Surrogate-model predictions

formula  theory  work of separation [J/m²]
tetragonal MnPd(001) grown on tetragonal Nb5Te4(110)  surrogate r²SCAN+rVV10  1.7
cubic YPd3(111) grown on hexagonal Pd2Si(11-21)  surrogate r²SCAN+rVV10  3.19